Estimates, from a fitted model

Columns: ML-estimated electron affinity [electron volts]; ML-estimated mean atomic volume [Å³ per atom]; ML-estimated band gap [eV]; ML-estimated α_L [ppm/K]
CsLi2Sb: 1.69 30.4 1.40 28
Ga4Te5Se: 3.99 30.1 1.19 10
Cd0.99Hg0.01S: 4.80 25.1 2.37 3.3
hexagonal Zn1.13Sn0.87N2 (P63mc): 4.14 12.94 1.51 5.9
H15Rb7Si2: 0.30 17.72 4.04 32
Ag2CaGeS4: 4.20 21.7 1.92 13
Rb3B6H12S4Br: 1.25 15.01 5.24 32
GaAs0.88Bi0.12: 4.33 23.5 0.71 6.2